ML estimates for materials that may not exist (not calculations):

Calculations on monoclinic Ag2SeO4 in C2/c with ML-DD-r²SCANH with spin-orbit coupling yield an excess of the smallest direct bandgap over the fundamental bandgap at the DD-r2SCANH level of 0.074 eV.
With ML-r²SCAN+rVV10, we obtain for Y4PaTa2Mn2O15 in C2 a mean atomic volume of 12.5 A^3/atom.